Machine-learning estimates, not calculations

| Formula | Symmetry | System | Functional | Remark | Result |
|---|---|---|---|---|---|
| bixbyite yttrium oxide | - | interstitial Si (Si_i) diffusion, q=+2 | surrogate r²SCAN | - | migration barrier 1.84 eV |
| beta-silicon nitride | - | Y–Hf complex (Y_Si–Hf_Si) | ML-estimated HSE06 | - | complex binding energy (positive means attraction) for Hf_Si^{0} + Y_Si^{+1} -> (Hf_Si-Y_Si)^{+1} 0.39 eV |
| rock-salt tantalum carbide | - | diffusion of Ta-site Se via Ta vacancies | estimated r²SCAN | - | migration barrier 4.86 eV |
| monoclinic HfO2 | P21/c | Be on Hf's site next to La on Hf's site | ML-estimated HSE06 | - | complex binding energy (positive means attraction) for Be_Hf^{0} + La_Hf^{0} -> (Be_Hf-La_Hf)^{0} 1.95 eV |
| bixbyite indium oxide | - | vacancy–P complex (Va_In–P_O) | ML-HSE06 | - | complex binding energy (positive means attraction) for P_O^{0} + Va_In^{0} -> (P_O-Va_In)^{0} 5.34 eV |
| diamond cubic silicon | - | Ti–Ga complex (Ti_Si–Ga_Si) | ML-HSE06 | shallow levels aren't counted | (0/-1) CTL above the VBM 0.32 eV |
| zinc-blende indium phosphide | - | Zn–C complex (Zn_In–C_In) | ML-HSE06 | - | complex binding energy (positive means attraction) for C_In^{+1} + Zn_In^{-1} -> (C_In-Zn_In)^{0} 0.33 eV |
| wurtzite gallium nitride | - | Ga–Y complex (Ga_i–Y_Ga) | ML-predicted HSE06 | - | complex binding energy (positive means attraction) for Y_Ga^{0} + Ga_i^{+1} -> (Y_Ga-Ga_i)^{+1} 0.36 eV |